Neural-network predictions for known or invented materials (not first-principles results).

When V_Y in NaYBaS₃ (Cmcm) is calculated with ML-HSE (remark: further charges may be stable), the ε(+/0) − E_v is 0.97 eV.

When Al_Zn in Al₂ZnGeN₄ (I-42m) is calculated with ML-HSE (remark: further charges may be stable), the ε(+/0) − E_v is 4.20 eV.

We ran ML-r²SCAN+rVV10 with HSE06 band edges on Br_Te in PrTeBr (P4/nmm) (remark: further charges may be stable; 4f levels left out) and found that its ε(+/0) − E_v is 1.17 eV.

We ran ML-r²SCAN with HSE06 band edges on Sm on Ag's site in AgCuS (Pnma) (remark: further charges may be stable; 4f levels left out) and found that its ε(+/0) − E_v is 0.98 eV.

We ran ML-r²SCAN+rVV10 with HSE06 band edges on interstitial Cd in CdTe (P3221) (remark: further charges may be stable) and found that its ε(+/0) − E_v is 1.09 eV.

We ran ML-DD-RSH-CAM on Naᵢ in In₂Na₇IO₁₀ (C2/m) (remark: further charges may be stable) and found that its ε(+/0) − E_v is 5.02 eV.

We ran ML-r²SCAN with HSE06 band edges on Mg on Na's site in KNaBeCuAuF10 (P-1) (remark: further charges may be stable) and found that its ε(+/0) − E_v is 2.18 eV.

When Si_V in V₂O₅ (Pnma) is calculated with ML-HSE (remark: further charges may be stable), the ε(+/0) − E_v is 1.70 eV.